Properties predicted by machine learning (not simulated directly).

crystal & method & remark & result \\
\hline
tetragonal SrHCl(001)/cubic Si(100) interface, coincidence cell 4 & ML-r2SCAN+rVV10 with HSE06 band edges & - & VBO (SrHCl − Si) -2.23 eV \\
cubic ScN(100)/orthorhombic NdRhO$_3$(001) interface & ML-r2SCAN+rVV10 with HSE06 band edges & 4f levels left out & VBO (ScN − NdRhO$_3$) 0.87 eV \\
Fd-3m ZnAl2S4(111) on R-3m MgCN2(01-12) & ML-r2SCAN+rVV10 with HSE06 band edges & - & VBO (ZnAl$_2$S$_4$ − MgCN$_2$) 0.94 eV \\
Pna21 ZnCl2(100) on P63/mmc YCuO2(10-10) & ML-r2SCAN+rVV10 with HSE06 band edges & - & VBO (ZnCl$_2$ − YCuO$_2$) -2.03 eV \\
orthorhombic Ca$_3$AsN(110)/orthorhombic Ca$_2$GeO$_4$(100) interface & ML-r2SCAN+rVV10 with HSE06 band edges & - & VBO (Ca$_3$AsN − Ca$_2$GeO$_4$) 4.31 eV \\
cubic K$_2$Te(110)/rhombohedral RbYS$_2$(10$\bar{1}$4) interface & ML-r2SCAN+rVV10 with HSE06 band edges & - & VBO (K$_2$Te − RbYS$_2$) 0.61 eV \\
tetragonal AgInSe$_2$(103)/cubic ZnTe(110) interface & ML-r2SCAN+rVV10 with HSE06 band edges & - & VBO (AgInSe$_2$ − ZnTe) -0.32 eV \\
F-43m AlAs(100) on Ibam SiS2(010) & ML-r2SCAN+rVV10 with HSE06 band edges & - & VBO (AlAs − SiS$_2$) 2.29 eV \\
cubic InP(100)/orthorhombic Li$_2$PdO$_2$(001) interface & ML-r2SCAN+rVV10 with HSE06 band edges & - & VBO (InP − Li$_2$PdO$_2$) 1.24 eV \\
hexagonal Si$_3$N$_4$(0001)/cubic GaSb(110) interface & ML-r2SCAN+rVV10 with HSE06 band edges & - & VBO (Si$_3$N$_4$ − GaSb) -1.54 eV \\
monoclinic Nb$_2$O$_5$(100)/monoclinic HfSe$_3$(001) interface & ML-r2SCAN+rVV10 with HSE06 band edges & - & VBO (Nb$_2$O$_5$ − HfSe$_3$) -2.66 eV \\
F-43m ZnS(110) on P3221 SnO2(10-10) & ML-r2SCAN+rVV10 with HSE06 band edges & - & VBO (ZnS − SnO$_2$) 1.57 eV \\
triclinic HfZrO$_4$(001) [baddeleyite (001)]/tetragonal PbTiO$_3$(100) interface & ML-r2SCAN+rVV10 with HSE06 band edges & - & VBO (HfZrO$_4$ − PbTiO$_3$) -1.16 eV \\
Fd-3m MgAl2O4(100) on Fm-3m BaS(100) & ML-r2SCAN+rVV10 with HSE06 band edges & - & VBO (MgAl$_2$O$_4$ − BaS) -2.29 eV \\
P4/nmm NdOCl(001) on F-43m GaN(100) & ML-r2SCAN+rVV10 with HSE06 band edges & 4f levels left out & VBO (NdOCl − GaN) -0.98 eV \\
P63/mmc WSe2(0001) on F-43m CdTe(110) & ML-r2SCAN+rVV10 with HSE06 band edges & - & VBO (WSe$_2$ − CdTe) 0.34 eV \\
hexagonal SrCuAs(0001)/cubic MnSe(100) interface & ML-r2SCAN+rVV10 with HSE06 band edges & - & VBO (SrCuAs − MnSe) 1.87 eV \\
cubic CdS(111)A/tetragonal LaCuOS(101) interface & ML-r2SCAN+rVV10 with HSE06 band edges & - & VBO (CdS − LaCuOS) -1.01 eV \\
cubic Bi$_4$Si$_3$O$_{12}$(100)/hexagonal SrAs(10$\bar{1}$0) interface & ML-r2SCAN+rVV10 with HSE06 band edges & - & VBO (Bi$_4$Si$_3$O$_{12}$ − SrAs) -2.73 eV \\
cubic RbCl(110)/cubic LiI(111) interface & ML-r2SCAN+rVV10 with HSE06 band edges & - & VBO (RbCl − LiI) -2.03 eV \\
tetragonal CuInSe$_2$(110)/cubic RbI(100) interface & ML-r2SCAN+rVV10 with HSE06 band edges & - & VBO (CuInSe$_2$ − RbI) 1.51 eV \\
I4/mmm Ba3In2O6(001) on P4/nmm TmOI(001) & ML-r2SCAN+rVV10 with HSE06 band edges & 4f levels left out & VBO (Ba$_3$In$_2$O$_6$ − TmOI) 1.49 eV \\
cubic KBr(110)/trigonal SiO$_2$(10$\bar{1}$0) interface, coincidence cell 3 & ML-r2SCAN+rVV10 with HSE06 band edges & - & VBO (KBr − SiO$_2$) 1.88 eV \\
hexagonal BN(0001)/monoclinic ZnWO$_4$(010) interface & ML-r2SCAN+rVV10 with HSE06 band edges & - & VBO (BN − ZnWO$_4$) 1.32 eV \\
Fm-3m SrS(100) on Cmc21 Bi2SiO5(110) & ML-r2SCAN+rVV10 with HSE06 band edges & - & VBO (SrS − Bi$_2$SiO$_5$) 1.20 eV \\
trigonal CaCd$_2$P$_2$(10$\bar{1}$1)/tetragonal Li$_2$CN$_2$(101) interface & ML-r2SCAN+rVV10 with HSE06 band edges & - & VBO (CaCd$_2$P$_2$ − Li$_2$CN$_2$) 2.02 eV \\
I41/amd TiO2(112) on Ima2 Ca2Ga2O5(110) & ML-r2SCAN+rVV10 with HSE06 band edges & - & VBO (TiO$_2$ − Ca$_2$Ga$_2$O$_5$) -1.73 eV \\
cubic LiCl(100)/cubic CsF(110) interface & ML-r2SCAN+rVV10 with HSE06 band edges & - & VBO (LiCl − CsF) 0.51 eV \\
cubic Rb$_2$TeCl$_6$(111)/hexagonal WSe$_2$(0001) interface & ML-r2SCAN+rVV10 with HSE06 band edges & - & VBO (Rb$_2$TeCl$_6$ − WSe$_2$) -1.55 eV \\
tetragonal AgInSe$_2$(110)/cubic BaO(100) interface & ML-r2SCAN+rVV10 with HSE06 band edges & - & VBO (AgInSe$_2$ − BaO) 0.58 eV \\
tetragonal ZnGa$_2$Te$_4$(100)/cubic RuSi(110) interface & ML-r2SCAN+rVV10 with HSE06 band edges & - & VBO (ZnGa$_2$Te$_4$ − RuSi) -0.36 eV \\
cubic Si(110)/tetragonal BPO$_4$(100) interface & ML-r2SCAN+rVV10 with HSE06 band edges & - & VBO (Si − BPO$_4$) 6.17 eV \\